Estimated by a model fitted to DFT

Calculations on mobile interstitial Ti in charge state 0 in ZnS (zinc-blende) with ML-HSE06 yield a migration enthalpy of 1.15 eV.